Surrogate-model predictions

surrogate r2SCAN gives Pt migration by the interstitial mechanism in LaAlO3 (space group R-3c) (rhombohedral, charge 0) a migration barrier of 1.4 eV. surrogate HSE06 predicts that the Fe$_{Hf}$–Fe$_{Hf}$ center in ferroelectric orthorhombic hafnia has a binding energy (positive if they attract) (Fe_Hf(0) + Fe_Hf(0) → Fe_Hf–Fe_Hf(0)) of 0.28 eV. ML-HSE06 gives Cu on In's site next to interstitial Fe in zinc-blende InP (space group F-43m) a binding energy (positive if they attract) (Cu_In(-2) + Fe_i(+1) → Cu_In–Fe_i(-1)) of 1.08 eV. surrogate HSE06 predicts that the Zn$_{Si}$–As$_{Si}$ center in zincblende Si$_{0.5}$Ge$_{0.5}$ (space group F$\bar{4}$3m, no. 216) (alloy in an ordered configuration) has a binding energy (positive if they attract) (between neutral defects) of 1.38 eV. ML-estimated r2SCAN gives C migration by the vacancy mechanism in CoSi2 (space group Fm-3m) (fluorite-type, on Si's site, paired with a vacancy of Si) a migration barrier of 1.84 eV. surrogate HSE06 gives Al on Ga's site next to Cu on Ga's site in beta-Ga2O3 (space group C2/m) a binding energy (positive if they attract) (Al_Ga(0) + Cu_Ga(0) → Al_Ga–Cu_Ga(0)) of 0.05 eV. surrogate HSE06 predicts that Cl on O's site next to Zn on Y's site in cubic Y2O3 (space group Ia-3) has a binding energy (positive if they attract) (between neutral defects) of 5.6 eV. surrogate HSE06 predicts that F on O's site next to Sn on Cu's site in Cu2O (space group Pn-3m) has a binding energy (positive if they attract) (Fermi level at mid-gap) of 1.38 eV. ML-predicted r2SCAN predicts that oxygen-vacancy-assisted migration of oxygen-site selenium in tetragonal germania (GeO$_2$) (space group P4$_2$/mnm, no. 136) (rutile, q = +2) has a migration barrier of 2.72 eV. estimated HSE06 gives I on O's site next to a vacancy of In in InGaZnO4 (space group P2/m) (an ordered alloy) a binding energy (positive if they attract) (I_O(+2) + v_In(0) → I_O–v_In(+2)) of 4.25 eV. ML-HSE06 gives the Y$_{Zr}$–C$_{Zr}$ center in zircon-type ZrSiO$_4$ (remark: shallow levels aren't counted) a transition level below conduction band (0/-1) of 5.36 eV. ML-estimated HSE06 gives Nb on Al's site next to Ni on Al's site in wurtzite AlN (space group P63mc) a binding energy (positive if they attract) (Fermi level at the conduction band's bottom) of 0.33 eV. ML-predicted r2SCAN predicts that Ti migration by the interstitial mechanism in InGaAs2 (space group P-4m2) (ordered zinc-blende, charge +4) has a migration barrier of 1.48 eV. surrogate r2SCAN predicts that interstitial copper (Cu$_{i}$) diffusion in hexagonal silicon carbide (SiC) (space group P6$_3$mc, no. 186) (4H, q = 0) has a migration barrier of 1.16 eV. ML-estimated HSE06 predicts that the H$_{i}$–Si$_{O}$ center in wurtzite beryllium oxide (space group P6$_3$mc, no. 186) has a binding energy (positive if they attract) (Si_O(0) + H_i(+1) → Si_O–H_i(+1)) of 1.96 eV. ML-predicted HSE06 gives interstitial zirconium (Zr$_{i}$) diffusion in trigonal silica (SiO$_2$) (space group P3$_2$21, no. 154) (α-quartz, q = +1) a migration barrier of 0.55 eV.